Estimated by a model fitted to DFT

## TiB(210) (Pnma)/SrSe(100) (Fm-3m) junction
surrogate r2SCAN+rVV10 results
remark: this method failed a lab check: work of separation
ideal work of separation: 1.3 J/m2

## Ti3AlN(100) (Pm-3m)/Hf3Te2(001) (I4/mmm) junction
surrogate r2SCAN+rVV10 results
ideal work of separation: 1 J/m2

## Pm-3m VIr3(110) on Fd-3m SrPd2(110)
surrogate r2SCAN+rVV10 results
ideal work of separation: 4 J/m2

## FeAl6(001) (Cmcm)/CaPtO3(010) (Cmcm) junction
surrogate r2SCAN+rVV10 results
remark: this method failed a lab check: work of separation
ideal work of separation: 5.3 J/m2

## Ce(001)/Li3PO4(110) stack
surrogate r2SCAN+rVV10 results
remark: this method failed a lab check: a work of adhesion's change between two substrates
ideal work of separation: 0.7 J/m2

## Pnnm CrB4(101) on F-43m BeTe(100)
surrogate r2SCAN+rVV10 results
remark: this method failed a lab check: work of separation
ideal work of separation: 1.6 J/m2

## Co2B(211) (I4/mcm)/Pt(111) (Fm-3m) junction
surrogate r2SCAN+rVV10 results
ideal work of separation: 4.8 J/m2

## Hf2Ge(101) (I4/mcm)/RbDyO2(10-11) (R-3m) junction
surrogate r2SCAN+rVV10 results
remark: this method failed a lab check: work of separation
ideal work of separation: 1.2 J/m2